Surrogate-model predictions

Compound & Space group & Case & Method & Binding energy (Fermi level at the host's own trapped hole's level) [eV] \\
\hline
monoclinic HfO2 & P21/c & Zr occupying one Hf site paired with the Co_i defect at nearest-neighbour distance & estimated HSE06 & 0.07 \\